Estimates for ideal, clean interfaces

ML-estimated r²SCAN+rVV10 run on SiC(110) [F-43m]/Sr4P2O(001) [I4/mmm] interface finished: work of separation = 1.14 J/m²
ML-estimated r²SCAN+rVV10 run on HfW2(100) [Fd-3m]/Cu3Au(100) [Pm-3m] interface finished: work of separation = 4.45 J/m²
ML-estimated r²SCAN+rVV10 run on Cmcm HfGe2(010) on P4/nmm CuMnAs(100) finished: work of separation = 2.4 J/m²
ML-estimated r²SCAN+rVV10 run on P4/nmm PbBrF(001) on Fm-3m BaSe(100) finished: work of separation = 0.27 J/m²
ML-estimated r²SCAN+rVV10 run on HfGeTe4(010) [Cmc2_1]/ZnGeAs2(110) [I-42d] interface finished: work of separation = 0.32 J/m²
ML-estimated r²SCAN+rVV10 run on Ag(111) [Fm-3m]/GeO2(101) [P4_2/mnm] interface (remark: this method failed a lab check: work of separation) finished: work of separation = 0.97 J/m²
ML-estimated r²SCAN+rVV10 run on DyH2(111) [Fm-3m]/Fe3Al2Si4(001) [Cmcm] interface finished: work of separation = 2.45 J/m²
ML-estimated r²SCAN+rVV10 run on Fe3Al(110) [Fm-3m]/SrRuO3(010) [Pnma] interface finished: work of separation = 3.98 J/m²
ML-estimated r²SCAN+rVV10 run on P-3m1 La2O3(01-11) on P-3m1 Nd2O3(01-11) finished: work of separation = 2 J/m²
ML-estimated r²SCAN+rVV10 run on CaMg2As2(10-11) [P-3m1]/Sr2ZnN2(110) [I4/mmm] interface finished: work of separation = 0.87 J/m²
ML-estimated r²SCAN+rVV10 run on ThTe(111) [Pm-3m]/NbIr(101) [P4/mmm] interface finished: work of separation = 3.14 J/m²
ML-estimated r²SCAN+rVV10 run on ScB12(111) [Fm-3m]/Al2O3(01-12) [R-3c] interface (remark: this method failed a lab check: work of separation) finished: work of separation = 1.87 J/m²
ML-estimated r²SCAN+rVV10 run on P-3m1 Ti2O(0001) on Pm-3n Nb3Te(111) finished: work of separation = 4.3 J/m²
ML-estimated r²SCAN+rVV10 run on ScSi(010) [Cmcm]/Ta2Si(211) [I4/mcm] interface finished: work of separation = 3 J/m²
ML-estimated r²SCAN+rVV10 run on Ni2Ge(001) [Pnma]/NdCd(100) [Pm-3m] interface finished: work of separation = 3.75 J/m²
ML-estimated r²SCAN+rVV10 run on TaS3(10-2) [P2_1/m]/Ba2HfS4(001) [I4/mmm] interface (remark: this method failed a lab check: work of separation) finished: work of separation = 0.3 J/m²
ML-estimated r²SCAN+rVV10 run on Be(0001) [P6_3/mmc]/Zr5Al3C(0001) [P6_3/mcm] interface finished: work of separation = 3.2 J/m²
ML-estimated r²SCAN+rVV10 run on SrSnO3(001) [Pnma]/LiF(100) [Fm-3m] interface finished: work of separation = 0.53 J/m²
ML-estimated r²SCAN+rVV10 run on P21/c MoO2(10-1) on P42/mnm ZnF2(101) (remark: this method failed a lab check: work of separation) finished: work of separation = 2.26 J/m²
ML-estimated r²SCAN+rVV10 run on R3m InSe(0001) on Pnma Ca2GeO4(100) finished: work of separation = 0.35 J/m²
ML-estimated r²SCAN+rVV10 run on BaGeO3(001) [P2_12_12_1]/Bi2Te3(0001) [R-3m] interface finished: work of separation = 0.26 J/m²
ML-estimated r²SCAN+rVV10 run on Pt2Si3(0001) [P6_3/mmc]/PtSn(10-10) [P6_3/mmc] interface finished: work of separation = 1.92 J/m²
ML-estimated r²SCAN+rVV10 run on P42/n Nb3Si(100) on Fm-3m Cu(110) finished: work of separation = 3.69 J/m²
ML-estimated r²SCAN+rVV10 run on Ta2B(211) [I4/mcm]/TiRu(111) [Pm-3m] interface finished: work of separation = 4.81 J/m²